Machine-learning estimates, not calculations

When fcc Cu(111)/trigonal Hf2N2S(01-11) is calculated with ML-estimated r2SCAN+rVV10 (remark: this method failed a lab check: work of separation), the work per unit area to separate the interface into two free surfaces is 1.5 J/m2.
When tetragonal FePd(001)/orthorhombic Cu3Sn(100) is calculated with ML-estimated r2SCAN+rVV10, the work per unit area to separate the interface into two free surfaces is 3.05 J/m2.
We ran ML-estimated r2SCAN+rVV10 on P-3m1 MgBr2(0001) on Imma Ca3GeO(110) and found that its work per unit area to separate the interface into two free surfaces is 0.39 J/m2.
When cubic Ar(100)/tetragonal Cs2HgO2(110) is calculated with ML-estimated r2SCAN+rVV10, the work per unit area to separate the interface into two free surfaces is 0.1 J/m2.
When Hf(0001) deposited on HfN(110) is calculated with ML-estimated r2SCAN+rVV10 (remark: this method has passed no lab check, and failed one on pairs that react), the reversible work per unit area to separate the interface into two free surfaces is 3.76 J/m2.
When F-43m YPtSb(110) on I-42d CuInSe2(110) is calculated with ML-estimated r2SCAN+rVV10, the work per unit area to separate the interface into two free surfaces is 1.18 J/m2.
We ran ML-estimated r2SCAN+rVV10 on P-3m1 PdTe2(0001) on P4mm BaTiO3(100) (remark: this method failed a lab check: work of separation) and found that its work per unit area to separate the interface into two free surfaces is 0.52 J/m2.
We ran ML-estimated r2SCAN+rVV10 on bcc W(111)/α-Ti3AlC2(0001) and found that its work per unit area to separate the interface into two free surfaces is 4.22 J/m2.
When bcc V(110)/cubic Pd16S7(110) is calculated with ML-estimated r2SCAN+rVV10, the work per unit area to separate the interface into two free surfaces is 4.62 J/m2.
We ran ML-estimated r2SCAN+rVV10 on fcc Cu(110)/cubic LuMg(100) and found that its work per unit area to separate the interface into two free surfaces is 3.72 J/m2.
We ran ML-estimated r2SCAN+rVV10 on L12 NbRh3(100)/β-Ta2N(0001) and found that its work per unit area to separate the interface into two free surfaces is 6.34 J/m2.
When hexagonal NbB2(0001)/cubic HoTl(110) is calculated with ML-estimated r2SCAN+rVV10, the work per unit area to separate the interface into two free surfaces is 3.49 J/m2.
When orthorhombic Ni3B(010)/bcc W(111) is calculated with ML-estimated r2SCAN+rVV10, the work per unit area to separate the interface into two free surfaces is 5.47 J/m2.
When rhombohedral LaCuO3(11-20)/cubic YIr2(110) is calculated with ML-estimated r2SCAN+rVV10, the work per unit area to separate the interface into two free surfaces is 4.49 J/m2.
We ran ML-estimated r2SCAN+rVV10 on bcc Mo(111)/InSe(0001) [P63/mmc] (remark: this method failed a lab check: work of separation) and found that its work per unit area to separate the interface into two free surfaces is 1.68 J/m2.
We ran ML-estimated r2SCAN+rVV10 on Pm-3m TmIn3(111) on Fm-3m Ag(111) and found that its work per unit area to separate the interface into two free surfaces is 1.82 J/m2.
When Ag(111) deposited on NbN(110) is calculated with ML-estimated r2SCAN+rVV10 (remark: this method has passed no lab check, and failed one on pairs that react), the reversible work per unit area to separate the interface into two free surfaces is 2.39 J/m2.
We ran ML-estimated r2SCAN+rVV10 on C49 ZrSi2(010)/trigonal SrZn2P2(10-11) (remark: this method failed a lab check: work of separation) and found that its work per unit area to separate the interface into two free surfaces is 1.46 J/m2.
When P-3m1 Ag2F(01-11) on C2/m NbAs2(001) is calculated with ML-estimated r2SCAN+rVV10, the work per unit area to separate the interface into two free surfaces is 2.37 J/m2.
We ran ML-estimated r2SCAN+rVV10 on tetragonal Mo2B(211)/tetragonal Bi2OS2(001) (remark: this method failed a lab check: work of separation) and found that its work per unit area to separate the interface into two free surfaces is 2.32 J/m2.
We ran ML-estimated r2SCAN+rVV10 on orthorhombic Sr2Si(100)/SiO2(001) [I-42d] and found that its work per unit area to separate the interface into two free surfaces is 3.12 J/m2.
We ran ML-estimated r2SCAN+rVV10 on fcc Cu(100)/SiO2(100) [I-42d] (remark: this method failed a lab check: work of separation) and found that its work per unit area to separate the interface into two free surfaces is 1.75 J/m2.
We ran ML-estimated r2SCAN+rVV10 on orthorhombic Bi2SiO5(110)/cubic CaS(100) and found that its work per unit area to separate the interface into two free surfaces is 0.87 J/m2.
We ran ML-estimated r2SCAN+rVV10 on hexagonal Hf(10-10)/orthorhombic Ni2Ge(001) and found that its work per unit area to separate the interface into two free surfaces is 4.64 J/m2.